Machine-learning estimates, not calculations

When one Zn atom in place of a host Sn atom immediately neighbouring an interstitial Be atom in rutile SnO2 [P42/mnm] is calculated with ML-predicted HSE06, the binding energy (positive if they attract) (Zn_Sn(-2) + Be_i(+2) → Zn_Sn–Be_i(0)) is 2.67 eV.

When the S_N-Ti_Ga complex in wurtzite GaN [P63mc] is calculated with estimated HSE06, the binding energy for all-neutral constituents is 0.29 eV.

We ran estimated HSE06 on a complex of substitutional Re on the W sublattice and a Mn_i interstitial in 2H-WSe2 [P63/mmc] and found that its binding energy (positive if they attract) (Re_W(0) + Mn_i(0) → Re_W–Mn_i(0)) is 0.8 eV.

We ran ML-estimated r2SCAN on Ti on interstitial sites, q = 0 in zinc-blende ZnSe and found that its rate-limiting migration barrier is 1.15 eV.

When Y on Ge's site next to interstitial Fe in α-quartz GeO2 [P3121] is calculated with surrogate HSE06, the association energy for Y_Ge(+1) + Fe_i(+2) → Y_Ge–Fe_i(+3) is 0.14 eV.

We ran ML-predicted HSE06 on a complex of substitutional iron on the zirconium sublattice and yttrium replacing a hafnium atom in HfZrO4 [Pc] (an ordered alloy) and found that its complex binding energy for total charge +2 is 0.29 eV.

When Fe on Al's site next to interstitial Na in alpha-Al2O3 [R-3c] is calculated with ML-estimated HSE06, the pair binding energy (Fe_Al(0) + Na_i(+1) → Fe_Al–Na_i(+1)) is 0.15 eV.

When a C atom occupying a Si site next to N substituting for Si in zinc-blende SiGe (an ordered alloy) is calculated with ML-predicted HSE06, the association energy for C_Si(0) + N_Si(-1) → C_Si–N_Si(-1) is 0.18 eV.

We ran ML-predicted HSE06 on the H interstitial and an extra Cu atom between lattice sites on neighbouring sites in monoclinic HfO2 and found that its binding energy of the complex formed via Cu_i(+1) + H_i(-1) → Cu_i–H_i(0) is 0.84 eV.

We ran ML-estimated HSE06 on N on O's site next to Sc on Be's site in wurtzite BeO [P63mc] (remark: shallow levels aren't counted) and found that its (+1/0) level measured from the valence band maximum is 1.75 eV.

We ran ML-HSE06 on F substituting for P adjacent to one Be atom in an interstitial position in zinc-blende InP and found that its binding energy (positive if they attract) (between neutral defects) is 1.38 eV.

We ran ML-estimated HSE06 on P substituting for Si as a nearest neighbour of one Cu atom in an interstitial position in low quartz (SiO2) (remark: shallow levels aren't counted) and found that its E(0/-2) − E_VBM is 7.15 eV.